Estimated by a model fitted to DFT

Pm-3m SrTl(110) on Pbcn V2C(110)
functional: surrogate r2SCAN+rVV10
work of interfacial separation: 2.3 J/m2

cubic MgPd (110) on a CsCl-type HoMg (110) substrate
functional: surrogate r2SCAN+rVV10
work of interfacial separation: 2.3 J/m2

cubic Co2MnSi (111) on a cubic GaP (111)B substrate
functional: surrogate r2SCAN+rVV10
remark: this method failed a lab check: work of separation
work of interfacial separation: 3.2 J/m2

trigonal Nd2O2Se (01-11) on a cubic AgCl (100) substrate
functional: surrogate r2SCAN+rVV10
work of interfacial separation: 0.9 J/m2